Estimates for ideal, clean interfaces

estimated r2SCAN+rVV10 gives the hexagonal Zr(10-11)/rhombohedral SbI3(0001) interface (remark: this method failed a lab check: work of separation) a work of separation of 1.96 J/m².
estimated r2SCAN+rVV10 gives the cubic TiN(100)/rhombohedral NaRhO2(10-14) interface (remark: this method failed a lab check: work of separation) a work of separation of 2.99 J/m².
estimated r2SCAN+rVV10 gives the hexagonal AuSn(10-10)/tetragonal LaCuOSe(100) interface (remark: this method failed a lab check: work of separation) a work of separation of 0.8 J/m².
estimated r2SCAN+rVV10 predicts that the cubic Mo3Si(110)/cubic V3Sb(110) interface has a work of separation of 6.83 J/m².
estimated r2SCAN+rVV10 predicts that the hexagonal NbB2(11-20)/3C-Ag(100) interface has a work of separation of 2.51 J/m².
estimated r2SCAN+rVV10 gives the NiAs-type RhTe(10-10)/cubic Mg2Si(110) interface (remark: this method failed a lab check: work of separation) a work of separation of 1.17 J/m².
estimated r2SCAN+rVV10 gives the hexagonal Pd2Ge(10-10)/A15 W(110) interface a work of separation of 4.23 J/m².
estimated r2SCAN+rVV10 predicts that a Pd(111)/Al2SiO5(001) (andalusite structure) stack (remark: this method failed a lab check: a work of adhesion's change between two substrates) has a work of separation of 1.02 J/m².
estimated r2SCAN+rVV10 predicts that the cubic CoGa(110)/hexagonal YSi2(11-20) interface has a work of separation of 2.45 J/m².
estimated r2SCAN+rVV10 gives the simple cubic Po(100)/cubic FeCo(110) interface a work of separation of 2.09 J/m².
estimated r2SCAN+rVV10 predicts that Fm-3m Pt(111) on Pnnm CrB4(100) has a work of separation of 4.57 J/m².
estimated r2SCAN+rVV10 gives the cubic Fe(110)/tetragonal BaTiO3(210) interface (remark: this method failed a lab check: work of separation) a work of separation of 1.77 J/m².
estimated r2SCAN+rVV10 predicts that the orthorhombic ScAlN2(010) [wurtzite (10-10)]/cubic BaZrO3(110) interface has a work of separation of 1.57 J/m².
estimated r2SCAN+rVV10 predicts that the hexagonal NiSb(0001)/pyrite-type PdSb2(100) interface has a work of separation of 2.23 J/m².
estimated r2SCAN+rVV10 gives the rhombohedral Y2C(0001)/hexagonal Co(0001) interface a work of separation of 3.35 J/m².
estimated r2SCAN+rVV10 gives the tetragonal Bi2O2Te(101)/marcasite-type OsSb2(010) interface a work of separation of 0.39 J/m².
estimated r2SCAN+rVV10 predicts that the B2 TbZn(110)/cubic AgSbF6(110) interface (remark: this method failed a lab check: work of separation) has a work of separation of 4.06 J/m².
estimated r2SCAN+rVV10 gives the cubic Nb3Sn(100)/γ-Ni(100) interface a work of separation of 3.82 J/m².
estimated r2SCAN+rVV10 predicts that P21/m V2O5(001) on F-43m BN(110) has a work of separation of 0.83 J/m².
estimated r2SCAN+rVV10 predicts that the cubic SrSe(100)/tetragonal AlInAs2(100) [zincblende (110)] interface has a work of separation of 0.41 J/m².
estimated r2SCAN+rVV10 predicts that the cubic V3Sb(110)/orthorhombic Si2CN4(100) interface (remark: this method failed a lab check: work of separation) has a work of separation of 3.16 J/m².
estimated r2SCAN+rVV10 predicts that the hexagonal CdS(10-10)/orthorhombic SrGd2O4(100) interface has a work of separation of 0.64 J/m².
estimated r2SCAN+rVV10 predicts that the chalcopyrite AgInTe2(110)/tetragonal SnO2(100) interface has a work of separation of 0.68 J/m².
estimated r2SCAN+rVV10 predicts that the ζ-Fe2N-type W2C(010)/orthorhombic Ca2Ge(001) interface (remark: this method failed a lab check: work of separation) has a work of separation of 2.43 J/m².